Machine-learning estimates, not calculations

Formula  Functional  Remark  Result
MAX-phase V$_2$GaC (0001) on a tetragonal CuBSe$_2$ (110) substrate  ML-estimated r²SCAN+rVV10  this method failed a lab check: work of separation  work of separation (WoS) 2.77 J m-2
Cr (110)/Hf-terminated orthorhombic perovskite-type SrHfO$_3$ (101) interface  ML-estimated r²SCAN+rVV10  this method failed a lab check: a work of adhesion's change between two substrates  interfacial cleavage energy 1.93 J m-2
CsCl-type HoRh (111) on a rock-salt NiO (100) substrate  ML-estimated r²SCAN+rVV10  this method failed a lab check: work of separation  work of separation (WoS) 1.86 J m-2
CsCl-type VTc (110) on a bcc Cr (110) substrate  ML-estimated r²SCAN+rVV10  -  work of separation (WoS) 5.7 J m-2
tetragonal Co$_2$B (110) on a tetragonal Ni$_2$B (110) substrate  ML-estimated r²SCAN+rVV10  -  work of separation (WoS) 6.65 J m-2
monoclinic TaSe$_3$ (001) on a cubic CdSe (110) substrate  ML-estimated r²SCAN+rVV10  this method failed a lab check: work of separation  work of separation (WoS) 0.3 J m-2
α-Ga (111) on a cubic PtAl (110) substrate  ML-estimated r²SCAN+rVV10  -  work of separation (WoS) 2.66 J m-2
Cmcm InI(010) on Pm-3m SrZrO3(100)  ML-estimated r²SCAN+rVV10  -  work of separation (WoS) 0.6 J m-2